Estimated by a model fitted to DFT

Compound; Symmetry; Case; Method; Result
α-quartz SiO2; P3221; Ca-on-Si substitution and S occupying one O site side by side; ML-predicted HSE06; reaction energy gain for Ca_Si(+1) + S_O(+1) → Ca_Si–S_O(+2) 5.43 eV
HfZrO4; Pc; Mg_Zr-Na_i complex, an ordered alloy; ML-estimated HSE06; binding energy with the Fermi level at the conduction band's bottom 0.44 eV
4H-SiC; P63mc; Te on C's site next to vanadium (V, which isn't a vacancy) on Si's site; surrogate HSE; E_b (positive = bound) for Te(C)^{2+} + vanadium(Si)^{0} → (Te(C)–vanadium(Si))^{2+} 1.06 eV
wurtzite GaN; P63mc; nearest-neighbour configuration of B at a site normally held by Ga and W on the Ga sublattice; estimated HSE06; charge-neutral pair binding energy 0.27 eV
θ-Al2O3; -; V_Al defect as a nearest neighbour of an empty Al lattice site; estimated HSE06; binding energy of the -6 complex -2.32 eV
baddeleyite-type HfO2; -; scandium atom occupying a hafnium site paired with selenium replacing an oxygen atom; ML-estimated HSE06; equilibrium binding energy at mid-gap 0.31 eV